Estimates, from a fitted model

Columns: ML-estimated fusion temperature [K]; ML-estimated Debye temperature Θ_D [kelvin]
Tl4CdBr6 (thallium cadmium bromide) = 617 113
SrLi2 = 547 197
Al3 Cr15 P6 Ru2 = 1623 481
Br7 H2 K2 Tl1 = 447 115
Cr1 S1 Sm1 Te3 = 1327 199
intermetallic Zn3Pt = 1214 267
Cl6 Dy3 I9 W1 = 726 121
intermetallic Cr2Ir7Ru = 2218 411